Surrogate-model predictions for materials that may not exist:

Within ML-r2SCAN+rVV10, a-(Ti0.86Si0.14)O2 (remark: a learned potential made the glass) is found to have a ρ of 3.6 g/cm³. Within ML-r2SCAN+rVV10, a-Al16Zr11.8Nb7O65.2 (remark: a learned potential made the glass) is found to have a ρ of 4.5 g/cm³. iron-nickel-silicon metallic glass (53 at.% Fe, 23 at.% Ni and 24 at.% Si) was studied in ML-r²SCAN (remark: a learned potential made the glass), where its ρ equals 7.2 g/cm³. amorphous indium-germanium-antimony (9 at.% In, 5 at.% Ge and 86 at.% Sb) was studied in ML-r2SCAN+rVV10 (remark: a learned potential made the glass), where its ρ equals 6.1 g/cm³. Within ML-r2SCAN+rVV10, a-Si33.1B6.3O30.3N30.3 (remark: a learned potential made the glass) is found to have a ρ of 2.6 g/cm³. Within ML-r2SCAN+rVV10, a-Zr25.6Al10.4Hf4O30N30 (remark: a learned potential made the glass) is found to have a ρ of 5.6 g/cm³. Within ML-r²SCAN, amorphous Fe56Nb20P13Zr11 (remark: a learned potential made the glass) is found to have a ρ of 7.4 g/cm³. amorphous indium-silicon-antimony-selenium (30 at.% In, 34 at.% Si, 29 at.% Sb and 7 at.% Se) was studied in ML-r2SCAN+rVV10 (remark: a learned potential made the glass), where its ρ equals 5.3 g/cm³. amorphous indium-tellurium-sulfur (11 at.% In, 53 at.% Te and 36 at.% S) was studied in ML-r2SCAN+rVV10 (remark: a learned potential made the glass), where its ρ equals 4.9 g/cm³. Within ML-r2SCAN+rVV10, amorphous gallium-tellurium (22 at.% Ga and 78 at.% Te) (remark: a learned potential made the glass) is found to have a ρ of 5.5 g/cm³. a-Bi15.3B8.4Sn8.4Ga6.1O61.7 was studied in ML-r2SCAN+rVV10 (remark: a learned potential made the glass), where its ρ equals 6.7 g/cm³. Within ML-r²SCAN, calcium-phosphorus metallic glass (87 at.% Ca and 13 at.% P) (remark: a learned potential made the glass) is found to have a ρ of 2.0 g/cm³. a-Hf30.2Y8.5O37.4N23.9 was studied in ML-r2SCAN+rVV10 (remark: a learned potential made the glass), where its ρ equals 8.9 g/cm³. a-Si17.9Al14.2Y4.4O63.6 was studied in ML-r2SCAN+rVV10 (remark: a learned potential made the glass), where its ρ equals 2.9 g/cm³. a-Zr17.7Sc16.6Si1.8O63.9 was studied in ML-r2SCAN+rVV10 (remark: a learned potential made the glass), where its ρ equals 4.7 g/cm³. a-Si20.9Sr16.3P4.6O34.9N23.2 was studied in ML-r2SCAN+rVV10 (remark: a learned potential made the glass), where its ρ equals 3.6 g/cm³. Within ML-r2SCAN+rVV10, amorphous silicon-arsenic-sulfur (15 at.% Si, 55 at.% As and 30 at.% S) (remark: a learned potential made the glass) is found to have a ρ of 3.4 g/cm³. Within ML-r2SCAN+rVV10, amorphous silicon-antimony-sulfur (69 at.% Si, 26 at.% Sb and 5 at.% S) (remark: a learned potential made the glass) is found to have a ρ of 4.0 g/cm³. Within ML-r2SCAN+rVV10, amorphous Lu57Th28Al15 oxide (remark: a learned potential made the glass) is found to have a ρ of 8.4 g/cm³. Within ML-r²SCAN, amorphous Pt50B28Sc22 (remark: a learned potential made the glass) is found to have a ρ of 11.9 g/cm³. Within ML-r2SCAN+rVV10, amorphous As24Sb40Te36 (remark: a learned potential made the glass) is found to have a ρ of 5.8 g/cm³. Within ML-r2SCAN+rVV10, amorphous antimony-tellurium-selenium (25 at.% Sb, 27 at.% Te and 48 at.% Se) (remark: a learned potential made the glass) is found to have a ρ of 5.3 g/cm³. Within ML-r2SCAN+rVV10, a-B17.8Ta15.8O66.3 (remark: a learned potential made the glass) is found to have a ρ of 5.1 g/cm³. amorphous aluminum hafnium oxynitride (Al$_{0.9}$Hf$_{0.1}$O$_{0.68}$N$_{0.58}$) was studied in ML-r2SCAN+rVV10 (remark: a learned potential made the glass), where its ρ equals 4.0 g/cm³. amorphous Zn69Hf12Si11S8 oxide was studied in ML-r2SCAN+rVV10 (remark: a learned potential made the glass), where its ρ equals 5.5 g/cm³. a-Nb10.5Mg10.5Ti7.6In7.6O63.6 was studied in ML-r2SCAN+rVV10 (remark: a learned potential made the glass), where its ρ equals 4.7 g/cm³. a-Hf20.4Si17.3O36.1N26.2 was studied in ML-r2SCAN+rVV10 (remark: a learned potential made the glass), where its ρ equals 6.8 g/cm³. amorphous W66Ta15Pb15P4 was studied in ML-r²SCAN (remark: a learned potential made the glass), where its ρ equals 15.8 g/cm³. amorphous Mg/Zr-doped SiO2 (12 cation % Mg and 6 cation % Zr) was studied in ML-r2SCAN+rVV10 (remark: a learned potential made the glass), where its ρ equals 2.5 g/cm³. Within ML-r2SCAN+rVV10, amorphous Ge11Si8Se81 (remark: a learned potential made the glass) is found to have a ρ of 4.0 g/cm³. Within ML-r2SCAN+rVV10, amorphous Ge71S29 oxide (remark: a learned potential made the glass) is found to have a ρ of 3.5 g/cm³. Within ML-r2SCAN+rVV10, a-Hf21.3Si16O38.9N23.8 (remark: a learned potential made the glass) is found to have a ρ of 7.0 g/cm³.